{"formula": "tetragonal CdSiP2 (cadmium silicon diphosphide)", "sg": "I-42d", "case": "cadmium-site lithium", "xc": "ML-r²SCAN with HSE06 band edges", "remark": "further charges may be stable", "trap level Et − Ev (0/-1) [eV]": 0.02}
{"formula": "hexagonal YScCSe", "sg": "P6_3mc", "xc": "ML-r2SCAN", "electron effective mass m* [m0]": 0.34}